compound & space group & method & result \\
\hline
Ca30Po2Te21S7 & Immm & ML-DFT-r2SCAN & ion-clamped dielectric constant 5.77 \\
CH2O2F2·HF & P-1 & ML-r²SCAN+rVV10 and HSE06 & ion-clamped dielectric constant 1.94 \\
Ac$_6$WO$_{12}$ & R3m & ML-DFT-HSE06 & ion-clamped dielectric constant 3.90 \\
CaSiAs$_2$S$_6$ & P2$_1$/c & ML-HSE06, on the structure from r²SCAN+rVV10 & ion-clamped dielectric constant from the HSE06 hybrid functional 5.34 \\
ZnBi2AsSe2S & Pc & ML-DFT-r2SCAN & ion-clamped dielectric constant 12.3 \\
cadmium silicon phosphide & I4 & ML-DFT-r2SCAN & ε$_∞$ (r2SCAN) 9.9 \\
Cs$_2$LuNbAl$_2$Ge$_2$O$_{11}$ & Pnma & ML-DFT-r2SCAN & ion-clamped dielectric constant 3.24 \\
Cs$_2$Co$_3$Te$_4$ & Ibam & ML-r²SCAN and HSE06 & ion-clamped dielectric constant 6.19 \\
Ca$_2$P$_2$Te$_6$ & P2$_1$/c & ML-DFT-HSE06 & ion-clamped dielectric constant 8.4 \\
BaCu2(FeO3)2 & I-42m & ML-r²SCAN and HSE06 & ion-clamped dielectric constant 4.50 \\
Gd$_2$AlTaO$_7$ & Imma & ML-HSE06, on the structure from r²SCAN & ion-clamped dielectric constant 4.12 \\
double perovskite Sr$_2$FeSbO$_6$ & P2$_1$/c & ML-DFT-HSE06 & ion-clamped dielectric constant 4.24 \\
La4SbS4I & P2/m & ML-DFT-r2SCAN & ε$_∞$ (r2SCAN) 7.33 \\
K$_2$NiNp$_3$O$_{12}$ & P$\bar{1}$ & ML-DFT-HSE06 & ion-clamped dielectric constant 3.81 \\
Bi$_3$In$_5$Se$_{12}$ & P$\bar{1}$ & ML-DFT-HSE06 & ion-clamped dielectric constant 10.2 \\
C$_{24}$H$_{30}$Cl$_4$N$_4$O$_2$ & P$\bar{1}$ & ML-r²SCAN and r²SCAN+rVV10 & ion-clamped dielectric constant 2.99 \\
K$_2$HgO$_2$ & I4/mmm & ML-DFT-r2SCAN & ε$_∞$ (r2SCAN) 2.99 \\
mercurous molybdate & P2/c & ML-r²SCAN and r²SCAN+rVV10 & ion-clamped dielectric constant 5.92 \\
Sc2InGaO6 & P21/c & ML-r²SCAN+U and HSE06 & ion-clamped dielectric constant 4.20 \\
Cu[B(OH)$_4$]Br & P4/n & ML-DFT-HSE06 & ion-clamped dielectric constant 3.00 \\
SrMnWO$_6$ & P$\bar{3}$1c & ML-DFT-HSE06 & ion-clamped dielectric constant 4.37 \\
Sr2SeO5 & Pna21 & ML-DFT-r2SCAN & ε$_∞$ (r2SCAN) 3.23 \\
Hf2TeS6 & P21/c & ML-DFT-r2SCAN & ion-clamped dielectric constant 8.9 \\
Rb$_2$MgS$_2$ & Ibam & ML-r²SCAN+rVV10 and HSE06 & ion-clamped dielectric constant 3.26 \\